Estimates for ideal, clean interfaces

1. Nb(110) on B-ended TiB2(0001) (aluminium diboride structure): surrogate r2SCAN+rVV10 (remark: this method has passed no lab check, and failed one on pairs that react) work of interfacial separation per unit area 6.96 J/m2
2. terbium monotelluride (100) on top of Ru$_{2}$B$_{3}$(10$\bar{1}$1): surrogate r2SCAN+rVV10 interface separation energy 2.26 J/m2
3. P42/mnm Ti2N(110) on I-4 BAsO4(100): surrogate r2SCAN+rVV10 (remark: this method failed a lab check: work of separation) interface separation energy 3.61 J/m2
4. δ-NbN(100) on top of Na$_{3}$OCl(100): surrogate r2SCAN+rVV10 (remark: this method failed a lab check: work of separation) interface separation energy 1.84 J/m2